Surrogate-model predictions for materials that may not exist:

Q: What does ML-r2SCAN give for Co2LiSn in P4/mmm?
A: The plasma frequency is 3.03 eV.

Q: What does ML-r2SCAN give for La2ZrS5 in Pnma?
A: The hole mass is 0.72 m_e.

Task: estimate the ML-HSE06 result for BaTbNiSnO6 in P-62m (remark: 4f levels left out).
Answer: predicted band gap 1.26 eV

Q: What does ML-r2SCAN give for a neutral V_Sc center in Sc4Au3Cu in P4/mmm (Sc-rich conditions)?
A: The formation energy is 1.97 eV.

Task: estimate the ML-r²SCAN+rVV10 result for a neutral V_Ag center in NaAgS in P63/mmc (Ag-rich conditions).
Answer: formation energy 0.20 eV

Task: estimate the ML-r2SCAN result for Sr6Mg7F26 in P213.
Answer: mean electron effective mass 0.55 m_e

Task: estimate the ML-DD-RSH-CAM with spin-orbit coupling result for C15H20O4S in P-1.
Answer: predicted band gap 6.82 eV

Task: estimate the ML-r2SCAN result for tricalcium arsenate in R-3c.
Answer: mean electron effective mass 0.47 m_e

Task: estimate the ML-r²SCAN+rVV10 result for tetragonal Ba3SiO5(112) deposited on cubic SnTe(110) (remark: this method failed a lab check).
Answer: work of separation 0.57 J/m²

Q: What does ML-HSE06 + spin-orbit coupling give for the InGaAs (In fraction 0.8125)–In0.9375Ga0.0625As0.5Sb0.5 heterointerface on a (001) GaAs substrate (remark: this method failed a lab check)?
A: The electron barrier from the first layer into the second is 0.14 eV.

Q: What does ML-r²SCAN+rVV10 with HSE06 band edges give for orthorhombic Ca2Si(001) with a cubic LaN(100) overlayer?
A: The valence offset (film less substrate) is -1.21 eV.

Q: What does ML-HSE06 give for Ca2BeO3 in Cmc21?
A: The predicted band gap is 5.68 eV.

Task: estimate the ML model of a dielectric-dependent hybrid + spin-orbit coupling result for SrHfO3/KTaO3 on PbTiO3(001) (remark: this method failed a lab check).
Answer: electron barrier from the first layer into the second -2.43 eV

Task: estimate the ML-r2SCAN result for Zr5Rh4Cu in P4/mmm.
Answer: shear modulus 33.0 GPa

Task: estimate the ML-r²SCAN+rVV10 with HSE06 band edges result for pyrochlore Ca2Nb2O7(110) covered by tetragonal TiAl3(112) (remark: this method failed a lab check).
Answer: electron barrier 0.52 eV

Q: What does ML-r2SCAN give for AgIn4AlTe8 in P-42m?
A: The mean electron effective mass is 0.161 m_e.

Q: What does ML-HSE06 + spin-orbit coupling give for the In0.0625Al0.0625Ga0.875P–InP heterointerface on a (001) AlAs0.8125Sb0.1875 substrate (remark: this method failed a lab check)?
A: The hole barrier from the first layer into the second is 0.15 eV.

Task: estimate the ML-r²SCAN with HSE06 band edges result for a LaGa2 contact on β-Ga2O3(001) (remark: this method failed a lab check).
Answer: electron barrier -0.01 eV

Q: What does ML-r2SCAN give for Ti2TaSc5 in I4/mmm?
A: The plasma frequency is 2.40 eV.

Q: What does ML-HSE06 give for a V_S center in Li4Se2S6 in P-3m1 (remark: further charges may be stable)?
A: The transition level above valence band (+1/0) is 0.61 eV.

Task: estimate the ML-r²SCAN+rVV10 result for hexagonal LaGa2(0001) deposited on palmierite-type Ba3V2O8(0001) (remark: this method failed a lab check).
Answer: work of separation 1.04 J/m²

Task: estimate the ML-r²SCAN+rVV10 result for hexagonal Ti2AlC(0001) deposited on orthorhombic Zr2Se(010) (remark: this method failed a lab check).
Answer: work of separation 3.29 J/m²

Q: What does ML-r2SCAN give for a Ga3Zr gate electrode on ZrO2 (remark: a learned potential made the glass)?
A: The unrelaxed work of separation is 1.28 J/m².

Q: What does ML-r²SCAN+rVV10 give for a neutral Se vacancy in CsBiBaSe3 in P21/m (Se-rich)?
A: The formation energy is 2.32 eV.